Q: What does ML-r²SCAN give for SnVHf in P-62m?
A: The colour CIELAB (L*) is 77.0.

Q: What does ML-r²SCAN give for Ba2SrAg3 in P4/mmm?
A: The colour CIELAB (L*) is 67.6.